ML-DFT (r2SCAN) gives a neutral germanium-site vacancy in HfTaNb₂Ge₂B (space group P4/mmm, #123) a net magnetic moment of the vacancy supercell relative to the pristine supercell of 0.00 μB.
ML-DFT (r2SCAN) predicts that La₂Ir₉B₆ (lanthanum iridium boride) (space group P6/mmm, #191) has an interband contribution to ε_2 at 1 eV of 17.